Machine-learning estimates, not calculations

Sr on Zr's site next to interstitial Zr in monoclinic ZrO2 was studied in estimated HSE06, where its fixed-charge binding energy for Sr_Zr(-2) + Zr_i(+2) → Sr_Zr–Zr_i(0) equals 1.25 eV.

Within ML-HSE06, the interstitial Br atom in charge state -1 in BeO (wurtzite) is found to have a migration barrier of 1.67 eV.